Compound & Functional & Remark & Electron barrier height [eV] \\
\hline
P-6m2 NbN(10-10) on I41/amd HfSiO4(101) & ML-r2SCAN+rVV10 with HSE06 band edges & this method failed a lab check & 5.2 \\
TaO2(100)/TiO2(112) [I4_1/amd] interface & ML-r2SCAN+rVV10 with HSE06 band edges & this method failed a lab check & 0.1 \\
As(0001)/Se(10-10) interface & ML-r2SCAN+rVV10 with HSE06 band edges & this method failed a lab check & 0.6 \\
Ag(110)/Sr2PdO3(001) interface & ML-r2SCAN+rVV10 with HSE06 band edges & this method failed a lab check & 0.5 \\
Fm-3m NiSi2(111) on R-3m KNdTe2(0001) & ML-r2SCAN+rVV10 with HSE06 band edges & this method failed a lab check; 4f levels left out & 1.8 \\
Pm(0001)/trigonal La2O3(0001) interface & ML-r2SCAN+rVV10 with HSE06 band edges & this method failed a lab check; 4f levels left out & 1.0 \\
Pm-3m VRh3(100) on Fm-3m MgS(100) & ML-r2SCAN+rVV10 with HSE06 band edges & this method failed a lab check & 0.7 \\
V(100)/Cu2ZnGeSe4(001) interface & ML-r2SCAN+rVV10 with HSE06 band edges & this method failed a lab check & 0.4 \\
Co2AlSi2(0001)/Zn2V2O7(021) interface & ML-r2SCAN+rVV10 with HSE06 band edges & this method failed a lab check & 0.3 \\
Yb3Si5(10-11)/BaH2(100) interface & ML-r2SCAN+rVV10 with HSE06 band edges & this method failed a lab check & 1.5 \\
ZrN(100)/FeSi(100) interface & ML-r2SCAN+rVV10 with HSE06 band edges & this method failed a lab check & 0.8 \\
TmMg(111)/Sr5Sb4(201) [Cmce] interface & ML-r2SCAN+rVV10 with HSE06 band edges & this method failed a lab check; 4f levels left out & 0.2 \\